# Values estimated by a neural network for possibly hypothetical materials (not simulated directly)

compound  space group  case  theory  remark  result
In2S5  No. 9  for T = 300 K  ML-r2SCAN+rVV10  -  κ-weighted median phonon relaxation time 4.0 ps
CoGa2N3  No. 2  H interstitial, under the most favorable growth conditions for the defect  ML-r2SCAN with HSE06 band edges  further charges may be stable  defect formation energy at the valence band maximum (q = +1) 0.0 eV
LaRh4Ge4  No. 11  -  ML-DFT (r2SCAN)  -  minimum unscreened ħω_p over polarizations 1.8 eV
Ti3Ni4Sb4  No. 121  -  ML-DFT (r2SCAN)  -  IR intensity summed over all modes 4067 km/mol
In2FeRh  P-6m2  -  ML-DFT (r2SCAN)  -  magnitude of the spin polarization at the Fermi level 0 %
Ba3Y4O9  No. 146  -  ML-r2SCAN shifted to the HSE06 gap  -  photon energy hν at the 10 per micron onset of direct absorption 5.8 eV
Cr6Ru5Zn  No. 71  -  ML-DFT (r2SCAN)  -  N(E_F) 0.9 per eV per atom
Mo2Co3Ir3  No. 6  -  ML-DFT (r2SCAN)  -  E_coh (SOC) 5.7 eV atom⁻¹